Estimates for ideal, clean interfaces

ML-predicted r2SCAN+rVV10 predicts that a HoS(100) (Fm-3m)/YSi<sub>2</sub>(101) (I4<sub>1</sub>/amd) junction has a work of separation of 1.4 J/m².

ML-predicted r2SCAN+rVV10 gives a TmAu(100) (Pm-3m)/Ti<sub>5</sub>Si<sub>3</sub>(10-10) (P6<sub>3</sub>/mcm) junction a work of separation of 3.3 J/m².

ML-predicted r2SCAN+rVV10 predicts that a NbPd<sub>3</sub>(112) (I4/mmm)/TiTe<sub>2</sub>(0001) (P-3m1) junction has a work of separation of 1.6 J/m².

ML-predicted r2SCAN+rVV10 gives a Zr<sub>5</sub>Al<sub>3</sub>C(10-10) (P6<sub>3</sub>/mcm)/VN(100) (Fm-3m) junction a work of separation of 2.9 J/m².

ML-predicted r2SCAN+rVV10 predicts that a PrH<sub>2</sub>(111) (Fm-3m)/BiOI(001) (P4/nmm) junction (remark: this method failed a lab check: work of separation) has a work of separation of 0.4 J/m².

ML-predicted r2SCAN+rVV10 predicts that a Mg(0001) (P6<sub>3</sub>/mmc)/IrSi(010) (Pnma) junction has a work of separation of 2.9 J/m².

ML-predicted r2SCAN+rVV10 predicts that I4/mmm Sr2ZnN2(001) on F-43m CuBr(110) has a work of separation of 0.9 J/m².

ML-predicted r2SCAN+rVV10 gives the α-silicon nitride-type Si<sub>3</sub>N<sub>4</sub>(10−10)–Mo(110) interface (remark: this method failed its lab check) a work of separation of 3.3 J/m².